Rough figures, taken from calculations and perturbed at random.

The approximate r²SCAN with HSE06 band edges functional places the hole barrier height for the MoRh<sub>3</sub>/3C-SiC(110) interface (remark: this method failed its lab check) at about 1.96 eV.
The barrier height for holes going from β-Ga<sub>2</sub>O<sub>3</sub> to β-Al<sub>0.25</sub>Ga<sub>1.75</sub>O<sub>3</sub> for the β-Ga<sub>2</sub>O<sub>3</sub>/β-Al<sub>0.25</sub>Ga<sub>1.75</sub>O<sub>3</sub> heterojunction, pseudomorphic on β-Al<sub>0.25</sub>Ga<sub>1.75</sub>O<sub>3</sub>(001) (remark: this method failed a lab check: barrier for holes), according to approximate dielectric-dependent hybrid + SOC, is about 0.10 eV.
We consider the sulfur–nitrogen complex (SSi–NSi) in elemental silicon, for which the approximate HSE06 hybrid DFT binding energy of the complex (neutral pair from neutral constituents, positive if bound) is about 2.61 eV.
The approximate PBE0 number for the E(2+/0) - E<sub>VBM</sub> of the vacancy–vacancy complex (VO–VO) in zinc monoxide is about 2.12 eV.
If you need the barrier height for electrons going from HfSe<sub>3</sub> to CaCO<sub>3</sub> for the CaCO<sub>3</sub>(21-34) [R-3c]/HfSe<sub>3</sub>(001) [P2<sub>1</sub>/m] interface, approximate r²SCAN+rVV10 with HSE06 band edges gives about 5.02 eV.
According to approximate r2SCAN meta-GGA, the unrelaxed work of separation for the interface between crystalline Au<sub>3</sub>Mo and a-HfO<sub>2</sub>, with 2 interfacial O atoms per nm² (remark: a learned potential made the glass) equals about 2.0 J/m^2.
The approximate r²SCAN+rVV10 with HSE06 band edges prediction for the electron barrier height of P63/mmc Zr(0001) on Pbcn MgNb2O6(100) (remark: this method failed a lab check: a barrier's change between two metals on one substrate) is about 0.96 eV.
Applied to a-Ni<sub>0.50</sub>Ge<sub>0.50</sub>/Ge (contact sample 1, dopant: In_Ge, plane 2, site 1, NN: 4 Ge), approximate r²SCAN (VASP, relaxed, spin orbit: False) gives the ΔE<sub>seg</sub> (bulk reference) as about 0.09 eV.
The binding energy of the complex (Ti<sub>Hf</sub><sup>×</sup> + N<sub>i</sub><sup>••</sup> ⇌ (Ti<sub>Hf</sub>–N<sub>i</sub>)<sup>••</sup>, positive if bound) obtained with approximate r2SCAN meta-GGA for the nitrogen–titanium complex (N<sub>i</sub>–Ti<sub>Hf</sub>) in monoclinic hafnium(IV) oxide (No. 14) (remark: Ti_Hf–N_i can rearrange into a lower defect; N_i can rearrange into a lower defect) is about 0.65 eV.
Applied to a Ru (11-23) GB whose interstitial sites 1 and 2 are occupied by S and C solutes respectively, approximate r²SCAN (VASP, on a learned potential's structure, coarse mesh) gives the segregation energy per defect as about -1.46 eV.
Next is N migration by the vacancy mechanism in GeO2 (P42/mnm, rutile, on O's site, paired with a vacancy of O, charge +1), where approximate HSE06 hybrid DFT puts the E<sub>mig</sub> for 3D diffusion at about 2.5 eV.
Question: For Be_Ge or Be_Si at the interface between Si and the Si<sub>0.75</sub>Ge<sub>0.25</sub>(001) substrate (areal density 1.66 × 10¹⁴ cm⁻²) (remark: the alloy is an ordered stand-in), what is the partition energy ΔE (in Si − in Si<sub>0.75</sub>Ge<sub>0.25</sub>) in approximate HSE06 hybrid DFT? Answer: 0.30 eV.
